Machine-learning estimates, not calculations

At the surrogate HSE06 level, the K-on-Hf substitution paired with a single C atom replacing O at nearest-neighbour distance in monoclinic HfO2 [P21/c] (remark: shallow levels aren't counted) shows a -2/-3 ionization level above the VBM of 3.9 eV.
At the ML-estimated HSE06 level, Ga on Si's site next to O on Si's site in 4H-SiC shows a binding energy for Ga_Si(-1) + O_Si(0) → Ga_Si–O_Si(-1) of 0.29 eV.